Machine-learning estimates, not calculations

surrogate HSE06 predicts that Sn on Hf's site next to W on Hf's site in polar orthorhombic HfO2 (space group Pca21) (remark: shallow levels aren't counted) has a thermodynamic charge transition level (-5/-6) from the valence band of 5.62 eV.